Q: What does ML-r2SCAN+rVV10 give for germanium(110) covered by SrIn2P2(0001) (remark: this method failed a lab check)?
A: The work of separation is 1.91 J/m².

Q: What does ML-DFT-HSE06 give for Ba2MgS3 in No. 62?
A: The formation energy is -2.06 eV per atom.

Task: estimate the ML-r2SCAN+rVV10 result for BL Lu2Se3 (remark: this method failed a lab check).
Answer: work of separation 0.288 J/m²

Q: What does ML-r2SCAN+U give for MgMnSn2O6 in No. 146?
A: The predicted band gap is 1.61 eV.

Q: What does ML-r2SCAN+rVV10 give for a-W17B68H15 (at.%, density 1.297 g/cm³) (remark: a learned potential made the glass)?
A: The formation energy is 0.15 eV/atom.

Task: estimate the ML-DFT-r2SCAN result for a dilute Ga solute in In in I4/mmm.
Answer: heat of solution from its element 0.41 eV

Task: estimate the ML-DFT-r2SCAN result for Sc3AlSe6 in No. 36.
Answer: hole mass 0.70 m_e

Task: estimate the ML-r2SCAN+rVV10 with HSE06 band edges result for the dimolybdenum nitride (001)/palladium(II) selenide (001) contact (remark: this method failed a lab check).
Answer: electron barrier 0.22 eV